Neural-network predictions for real and hypothetical materials

monolayer ZrSe2 on TaSe2 by ML-r2SCAN+rVV10 with HSE06 band edges (remark: this method failed a lab check) → electron barrier 0.6 eV
monolayer GaTe on ZrC(100) by ML-r2SCAN+rVV10 with HSE06 band edges (remark: this method failed a lab check) → electron barrier 0.5 eV